Learned estimates of DFT results for known or invented materials (not simulated directly):

ML-r2SCAN gives a neutral Th vacancy in Th2Pt2Ge (P4/mbm) (Th-rich) a formation energy E_f of 3.56 eV.
ML-r2SCAN gives the scandium oxyhydroxide(100) surface (P21/m) a VBM depth below vacuum of 6.01 eV.
ML-r2SCAN+rVV10 with HSE06 band edges predicts that rhombohedral KNdS2(10-14) on top of tetragonal La2O2Te(103) (remark: 4f levels left out) has an Ev(KNdS2) - Ev(La2O2Te) of -1.28 eV.
ML-r2SCAN+rVV10 gives CZr3Se (R3) a G of 80 GPa.
ML-HSE06+SOC gives AlP0.0625As0.9375/Sn (substrate: GaAs(001)) (remark: this method failed a lab check) an Ec(Sn) - Ec(AlAs0.9375P0.0625) of -0.04 eV.
ML-r2SCAN gives TaCr3Pt12 (P4/mmm) a ΔHf of -0.45 eV atom⁻¹.
ML-r2SCAN+rVV10 with HSE06 band edges predicts that Li on Zn's site in CdZnSe2 (P-4m2) (in the growth that favours it most) (remark: further charges may be stable) has a midgap formation energy of 0.12 eV.
ML-r2SCAN gives the Mg2Ni3As(21-30) surface (P63/mmc) a WF of 3.99 eV.
ML-r2SCAN with HSE06 band edges predicts that O-site N (N_O) in lithium oxide (Pnma) (in the growth that favours it most) (remark: further charges may be stable) has a midgap formation energy of 0.28 eV.
an ML model of a dielectric-dependent hybrid+SOC predicts that KNb0.5Sb0.5O3/PbHfO3 on SrSnO3(001) (remark: this method failed a lab check) has an Ec(PbHfO3) - Ec(KNb0.5Sb0.5O3) of 0.21 eV.
ML-r2SCAN gives Sr2YGa8 (P4/mmm) a ΔHf of -0.35 eV atom⁻¹.
ML-r2SCAN with HSE06 band edges predicts that Be on Sr's site in Sr4CdO5 (R-3m) (in the growth that favours it most) (remark: further charges may be stable) has a midgap formation energy of 1.90 eV.
ML-r2SCAN+rVV10 with HSE06 band edges gives rock-salt MgO(100) on top of rhombohedral CsGeI3(11-20) an Ev(MgO) - Ev(CsGeI3) of -0.81 eV.
ML-r2SCAN predicts that ZnAl3O5 (P-1) has an intraband plasma frequency of 2.90 eV.
ML-r2SCAN gives Ti6VZn12Mo4 (C2/m) a ΔHf of -0.16 eV atom⁻¹.
ML-r2SCAN predicts that Ca2NiPd4Sn3 (P-4m2) has an intraband plasma frequency of 4.03 eV.
ML-HSE06+SOC predicts that Hg0.3125Cd0.6875S/In0.6875Ga0.3125As0.5P0.5 on InP(001) (remark: this method failed a lab check) has an Ec(In0.6875Ga0.3125As0.5P0.5) - Ec(Hg0.3125Cd0.6875S) of 0.35 eV.
ML-r2SCAN gives Y2SeO6 (P21/c) a predicted Eg of 3.74 eV.
ML-DD-RSH-CAM predicts that O-site N (N_O) in BaLa2ZnO5 (I4/mcm) (remark: further charges may be stable) has an acceptor level (0/-) above Ev of 2.65 eV.
ML-r2SCAN predicts that melt-quenched amorphous Ti0.78Cr0.08Si0.04B0.1 (remark: a learned potential made the glass; the modulus is about 15% above a fully relaxed glass's) has an elastic modulus (E) of 107 GPa.
ML-r2SCAN predicts that Cu2PtSn (Pmmn) has an incompressibility of 155 GPa.
ML-RPBE predicts that the LaAgZn11(131) surface (C2/m) has a RPBE adsorption energy of N of -0.05 eV.
ML-r2SCAN+rVV10 with HSE06 band edges predicts that a H interstitial (H_i) in MgSnAs2 (I-42d) (in the growth that favours it most) (remark: further charges may be stable) has a midgap formation energy of 1.43 eV.
ML-r2SCAN+rVV10 predicts that H17C14NCl2O2 (P21/c) has a predicted Eg of 3.16 eV.